Estimates, from a fitted model

# ML-estimated energy gap [electron volts]; ML-estimated atomic volume [Å³/atom]; ML-estimated linear coefficient of thermal expansion [10⁻⁶/K]; ML-estimated total thermal conductivity [W/(m K)]
Ag3AlB2O6 | 2.8 11.14 9.8 2.02
Sr2.97Ca0.03N0.92O0.06Sb (space group Pm-3m, #221) | 1.2 27.7 13.3 1.64
Ba6Tb4Sc3Sb3O24 | 4.2 14.42 9.1 1.78
CaTeMo2O9 | 3.3 13.86 12.4 1.43
K4CdSeO5 | 4.0 18.35 28.2 1.07
NaGeP | 1.3 22.0 17.6 4.08
Rb0.96Na0.04Cu3S2 | 1.4 19.09 29.7 0.66
Cd0.9Ca0.1MnO3 | 1.6 10.64 8.9 3.28
VGa3Fe4Te2O17 | 2.6 12.65 7.6 2.28
Si0.026Sn0.008Ge0.8694P0.0966 | 0.8 22.2 7.9 4.79
Cd3As0.69P1.31 | 0.33 23.9 13.3 1.79
NiGa2S3.6O0.4 | 1.6 18.93 10.8 4.14
Cs2NaVBr6 | 2.2 32.9 30.7 0.61
SrNa2Te2 | 3.1 33.2 24.2 2.38
Ag1.8Na0.2Se | 0.62 21.3 23.0 0.237
Ba3Mg0.97Mn0.03Ta2O9 | 4.0 13.65 8.6 2.99